# Machine-learning estimates for real and hypothetical materials (not calculations)

Calculations on MoAl₅ on InGaAs₂(110) with ML-r2SCAN yield a specific interfacial energy of 1.02 J m-2.
With ML-r2SCAN, we obtain for Au₂YSi₂ in I4/mmm, no. 139 a modulus of rigidity (G) of 47.3 GPa.
With ML-r2SCAN, we obtain for a (001) slab of Al₄CdO₇ in Pmm2, no. 25 a H₂O adsorption energy (r2SCAN) of -1.19 eV.
Calculations on amorphous Si82Al12Y6 oxide with ML-HSE06 (remark: a learned potential made the glass) yield an estimated band gap Eg including band-tail states of 6.08 eV.
Calculations on a (100) slab of V₃TaN₄ in P4/mmm, no. 123 with ML-r2SCAN yield a workfunction of 3.43 eV.
Calculations on H at an interstitial site in ordered Cd₀.₂₅Zn₀.₇₅Se in P-43m, no. 215 with an ML model of the study of a defect (r2SCAN, against HSE06's band edges) (remark: further charges may be stable) yield a ΔHf of the defect at EF = E_VBM + Eg/2 in its most favorable growth limit of 1.76 eV.
Calculations on C14H18Cl2N6O6 in P-1 with ML-r2SCAN+rVV10 yield an electron effective mass of 6.6 m₀.
With ML-r2SCAN, we obtain for a (101) slab of Y₄Ge₂N in I4/mmm, no. 139 a workfunction of 2.59 eV.
With ML-r2SCAN, we obtain for lithium pertechnetate in I4₁/a, no. 88 (remark: without LO-TO splitting) a highest Γ-point phonon frequency of 961 cm⁻¹.
Calculations on Ca2Pt2Mg3Ga in Cm with ML-r2SCAN yield a bulk modulus K of 56 GPa.
Calculations on a (111) slab of Pt₃AgP in P4mm, no. 99 with ML-RPBE yield a DFT-RPBE adsorption energy E_ads of H of -0.33 eV.
With ML-r2SCAN, we obtain for Al₆Mn₆Y in Imm2, no. 44 a plasma frequency of 1.70 eV.
Calculations on In₂Zn₃Se₆ in R3, no. 146 with ML-r2SCAN+rVV10 yield an electron effective mass of 0.151 m₀.
With ML-r2SCAN, we obtain for ScLa₃As₂S₉ in P2₁/m, no. 11 (300 K) a κ_lat without phonon-isotope scattering of 1.27 W/m·K.
Calculations on crystalline V3NbN4 on amorphous ZrO2 with 4.5 O/nm² between them with ML-r2SCAN (remark: a learned potential made the glass) yield an ideal work of separation with unrelaxed surfaces of 3.94 J m-2.
Calculations on Ru₂B₃ on CdTe(110) with ML-r2SCAN yield a specific interfacial energy of 1.32 J m-2.
With ML-r2SCAN, we obtain for amorphous Se78Al17Mg5 oxynitride with 11% N (remark: a learned potential made the glass) an estimated band gap Eg including band-tail states of 2.83 eV.
Calculations on a (001) slab of Ni₂RhY₈ in C2/m, no. 12 with ML-r2SCAN yield a workfunction of 2.95 eV.
With ML-HSE06, we obtain for Ga₂ZnCuCa in P6₃/mmc, no. 194 an estimated VBM–CBM gap of 0.00 eV.
With ML-r2SCAN+rVV10, we obtain for SnZn₂Ba₂As₄ in C2/m, no. 12 an estimated VBM–CBM gap of 0.00 eV.
With ML-r2SCAN with hybrid band edges, we obtain for a-Al₀.₈Er₀.₂O₁.₅ on a 4H-SiC substrate (remark: a learned potential made the glass; this method failed a lab check; 4f levels left out) a barrier height for electrons going from 4H-SiC to Al₀.₈Er₀.₂O₁.₅ of 0.90 eV.
Calculations on Zn₂SiS₄ in I-42m, no. 121 with ML-B3LYP (remark: without LO-TO splitting) yield a highest Γ-point phonon frequency of 524 cm⁻¹.
Calculations on Si₃Te₄Se₂ in C2/c, no. 15 (temperature: 300) with ML-r2SCAN+rVV10 yield an average lattice thermal conductivity κL at 300 K without isotope scattering (Boltzmann transport equation, r2SCAN) of 1.15 W/m·K.
With ML-r2SCAN, we obtain for the interchange of one Au atom and one Ca atom in Au₄Ca₄Ba₃ in Immm, no. 71 (charge: 0) an energy required to interchange two atoms on nearby lattice sites of 1.35 eV.